ML estimates (not calculations)

* Nb2Cs3Cl9 (space group P63/mmc, No. 194): ML-r²SCAN+rVV10 mean electron effective mass 15.9 electron masses
* monolayer GaSe on Td-WTe2: ML-r²SCAN+rVV10 with HSE06 band edges (remark: this method failed a lab check) electron barrier 1.26 eV
* W8Mg7SrO32 (space group Cmmm, No. 65): ML-r²SCAN hole mass 3.8 m_e
* Eu2ZnTc2NiAg2O11 (space group P-3m1): ML-r²SCAN shear modulus 48.6 GPa